Within ML-r²SCAN, the Sc-Ta-Mo compound Sc₂Ta₂Mo (C2/m, #12) is found to have a T_lum (film thickness 10 nm) of 22.6 %.
Within ML-r²SCAN, ordered Hf₀.₇₅Ti₀.₂₅Pt₃ (P4/mmm, #123) is found to have a T_lum (film thickness 10 nm) of 10.2 %.
the Na-Mn-Al compound Na₂MnAl₃ (R3̄m, #166) was studied in ML-r²SCAN, where its T_lum (film thickness 10 nm) equals 26.3 %.
Zr7Ta14Nb6Pd3 (Amm2) was studied in ML-r²SCAN, where its T_lum (film thickness 10 nm) equals 21.3 %.
Pt₆SiAs₂ (P6̄2m, #189) was studied in ML-r²SCAN, where its T_lum (film thickness 10 nm) equals 15.3 %.
Within ML-r²SCAN, Tb₄Ti₃V₇Zn₄C₆ (Amm2, #38) is found to have a T_lum (film thickness 10 nm) of 24.9 %.
Within ML-r²SCAN, the molybdenum chromium boride Mo₃CrB₄ (Amm2, #38) is found to have a T_lum (film thickness 10 nm) of 21.9 %.
Ca₃HfSc₄Ag₃Au₅ (P6̄m2, #187) was studied in ML-r²SCAN, where its T_lum (film thickness 10 nm) equals 36.4 %.